Within ML-r²SCAN, Na5Ca10Y5Te8Se12 in No. 65 is found to have a mean electron mass of 0.54 electron masses. Within ML-r²SCAN, Li2SrTiS4 in No. 121 is found to have a mean electron mass of 1.44 electron masses.